Estimates for ideal, clean interfaces

Q: What does ML-estimated r2SCAN+rVV10 give for La2Si2O7 (011) with an YB2 (11-20) overlayer (remark: this method failed a lab check: work of separation)?
A: The work of separation W_sep is 1.78 J m-2.

Task: estimate the ML-estimated r2SCAN+rVV10 result for Tl (0001) on B-terminated HfB2 (0001) (aluminium diboride structure) (remark: this method has passed no lab check, and failed one on pairs that react).
Answer: work of separation W_sep 1.94 J m-2

Task: estimate the ML-estimated r2SCAN+rVV10 result for SrAg5 (0001) with a TaNi2 (110) overlayer.
Answer: work of separation W_sep 2.62 J m-2

Q: What does ML-estimated r2SCAN+rVV10 give for NbGa3 (112) with a Ni (110) overlayer?
A: The work of separation W_sep is 4.13 J m-2.

Task: estimate the ML-estimated r2SCAN+rVV10 result for BaF2 (111) with a HoS (100) overlayer (remark: this method failed a lab check: work of separation).
Answer: work of separation W_sep 0.84 J m-2

Task: estimate the ML-estimated r2SCAN+rVV10 result for Sr (001) on Y2Si2O7 (111) (thortveitite structure) (remark: this method failed a lab check: a work of adhesion's change between two substrates).
Answer: work of separation W_sep 0.88 J m-2

Q: What does ML-estimated r2SCAN+rVV10 give for Au (001) on ZrSi2 (001) (C49 structure) (remark: this method has passed no lab check, and failed one on pairs that react)?
A: The work of separation W_sep is 2.68 J m-2.

Task: estimate the ML-estimated r2SCAN+rVV10 result for CsF (100) with a TaMoN (001) overlayer (remark: this method failed a lab check: work of separation).
Answer: work of separation W_sep 0.93 J m-2

Task: estimate the ML-estimated r2SCAN+rVV10 result for Fd-3m ScNi2(110) on Fm-3m Pd(110).
Answer: work of separation W_sep 4.98 J m-2

Task: estimate the ML-estimated r2SCAN+rVV10 result for Fddd TiSi2(111) on I-42d AgAlTe2(110) (remark: this method failed a lab check: work of separation).
Answer: work of separation W_sep 0.69 J m-2

Task: estimate the ML-estimated r2SCAN+rVV10 result for Nb3Sn (100) with a Nb3Te4 (10-10) overlayer.
Answer: work of separation W_sep 2.06 J m-2

Q: What does ML-estimated r2SCAN+rVV10 give for HfIr3 (111) with a Ti3Al (0001) overlayer?
A: The work of separation W_sep is 5.79 J m-2.